Formula	Functional	n-type Schottky barrier [eV]
Pd(001) on LiCl(110) (rock salt structure)	ML-r2SCAN+rVV10 with HSE06 band edges	4.14
Co(0001) on Sb2O3(100) (valentinite structure)	ML-r2SCAN+rVV10 with HSE06 band edges	1.16
Al(111) on a ZrO$_{2}$(210) (polar orthorhombic hafnia structure) substrate	ML-r2SCAN+rVV10 with HSE06 band edges	1.32
Tl(0001) on a MoO$_{3}$(100) (molybdite structure) substrate	ML-r2SCAN+rVV10 with HSE06 band edges	0.43